Machine-learning estimates for known or invented materials (not calculations)

Calculations on the CuPd(110)–BiOCl(001) interface with ML-r2SCAN+rVV10 with HSE06 band edges yield a Φ_Bn of 0.0 eV. Calculations on the Au(111)–Ti-terminated CaTiO3(010) interface with ML-r2SCAN+rVV10 with HSE06 band edges yield a Φ_Bn of 1.0 eV.